Surrogate-model predictions

According to ML-predicted r²SCAN+rVV10, a HfSi(001)/ZrRu(100) junction has a work of interfacial separation of 4.63 J/m2. At the ML-predicted r²SCAN+rVV10 level, RuB2(210) covered by Zr(0001) (remark: this method has passed no lab check, and failed one on pairs that react) shows a work of separation (WoS) of 4.66 J/m2. According to ML-predicted r²SCAN+rVV10, a PtSn(10-10)/ZrSi2(021) junction has a work of interfacial separation of 1.87 J/m2. According to ML-predicted r²SCAN+rVV10, Cmcm CrB(111) on C2/m CuAl(10-1) has a work of interfacial separation of 3.01 J/m2. According to ML-predicted r²SCAN+rVV10, an Ag2F(01-11)/Bi(0001) junction has a work of interfacial separation of 0.73 J/m2. According to ML-predicted r²SCAN+rVV10, an Ac(110)/monoclinic MoO2(100) junction has a work of interfacial separation of 2.18 J/m2. At the ML-predicted r²SCAN+rVV10 level, a TaN(10-10) (P-6m2)/HgCdO2(010) junction (remark: this method failed a lab check: work of separation) shows a work of interfacial separation of 1.08 J/m2. At the ML-predicted r²SCAN+rVV10 level, a CeO2(111)/SiO2(101) (P41212) junction shows a work of interfacial separation of 2.35 J/m2. At the ML-predicted r²SCAN+rVV10 level, a hexagonal C(0001)/NbGa3(001) junction shows a work of interfacial separation of 0.31 J/m2. At the ML-predicted r²SCAN+rVV10 level, a cubic TaN(100)/LaTaO4(001) junction (remark: this method failed a lab check: work of separation) shows a work of interfacial separation of 1.12 J/m2. According to ML-predicted r²SCAN+rVV10, a Tm(0001)/Pd3P2S8(0001) junction (remark: this method failed a lab check: work of separation) has a work of interfacial separation of 2.2 J/m2. At the ML-predicted r²SCAN+rVV10 level, Fm-3m Au(111) on Cmce Ga(001) shows a work of interfacial separation of 1.74 J/m2.